{"formula": "body-centered cubic molybdenum", "case": "isolated Y impurity", "xc": "ML-r²SCAN", "solution enthalpy referenced to the pure solute element [eV]": 1.68}
{"formula": "RbLi2Ti6In3O18", "sg": "Cm, #8", "xc": "ML-r²SCAN", "remark": "without LO-TO splitting", "highest optical phonon frequency at Γ [cm-1]": 823}